Predictions of a model fitted to DFT (not simulated directly):

1. glassy B59N35Co6 (2.382 g/cm3): ML-r2SCAN+rVV10 (remark: a learned potential made the glass) ΔE_f -0.55 eV per atom
2. glassy 77.3SnO2–14.1P2O5–8.6Al2O3 (mol%): ML-r²SCAN (remark: a learned potential made the glass) low-frequency dielectric constant 10.9
3. intermetallic Mg2Pd5Au2 (#12): ML-r²SCAN ΔH_f -0.44 eV per atom
4. F-43m Li2AgSb(110) on Fm-3m Cu(111), fit 2: ML-r2SCAN+rVV10 (remark: this method failed a lab check) interface separation energy 1.84 J m-2